Estimated by a model fitted to DFT

ML-estimated r²SCAN+rVV10 run on ThSe (100) [Fm-3m]/GaS (0001) [P63/mmc] stack (remark: this method failed a lab check: work of separation) finished: separation work = 0.58 J/m^2
ML-estimated r²SCAN+rVV10 run on La (110) [Fm-3m]/Mo (110) [Im-3m] stack finished: separation work = 2.99 J/m^2
ML-estimated r²SCAN+rVV10 run on Immm Li2PdO2(001) on Fm-3m SrS(100) finished: separation work = 0.48 J/m^2
ML-estimated r²SCAN+rVV10 run on ScPd3 (100) [Pm-3m]/Zn (0001) [P63/mmc] stack finished: separation work = 3.01 J/m^2
ML-estimated r²SCAN+rVV10 run on ThNi2 (10-10) [P6/mmm]/InSb (110) [F-43m] stack (remark: this method failed a lab check: work of separation) finished: separation work = 2.67 J/m^2
ML-estimated r²SCAN+rVV10 run on AgMg (110) coating on AlF3 (10−10) (rhombohedral trifluoride type) (remark: this method failed a lab check: a work of adhesion's change between two substrates) finished: ideal work of separation (W_sep) = 1 J/m^2
ML-estimated r²SCAN+rVV10 run on Pt (110) [Fm-3m]/As2Se3 (010) [P21/c] stack (remark: this method failed a lab check: work of separation) finished: separation work = 1.71 J/m^2
ML-estimated r²SCAN+rVV10 run on LaMg3 (111) [Fm-3m]/V3S (101) [I-42m] stack finished: separation work = 2.42 J/m^2
ML-estimated r²SCAN+rVV10 run on V3B4 (110) [Immm]/Mo3B2 (100) [P4/mbm] stack finished: separation work = 4.83 J/m^2
ML-estimated r²SCAN+rVV10 run on Pm-3m VIr3(100) on Pm-3m HoMg(100) finished: separation work = 4.69 J/m^2
ML-estimated r²SCAN+rVV10 run on PdGa (100) [P213]/Nb3Ge (100) [Pm-3n] stack finished: separation work = 3.63 J/m^2
ML-estimated r²SCAN+rVV10 run on Ti3AlC (100) [Pm-3m]/TiAl (101) [P4/mmm] stack finished: separation work = 3.49 J/m^2